KScTi2O6 (R-3) | ML-PBE0 | ε(0) 16.8